LiBe₅NOF₁₂ in P1; ML-r2SCAN+rVV10; mean electron mass: 30 electron masses
Sc₆IrI₁₀ in P-1; ML-r2SCAN+rVV10; mean electron mass: 7.2 electron masses
BaTm₂Te₈W₁₄S₂₄ in P-1; ML-r²SCAN; mean electron mass: 1.45 electron masses
CuCr(AsO₄)₂ in P2₁/m; ML-r2SCAN+U; mean electron mass: 5.5 electron masses